Estimated by a model fitted to DFT

When the Li_{i}–C_{O} center in ferroelectric orthorhombic HfO2 is calculated with surrogate hybrid DFT (HSE06) (remark: shallow levels aren't counted), the (3+/+) charge transition level above the VBM is 2.77 eV.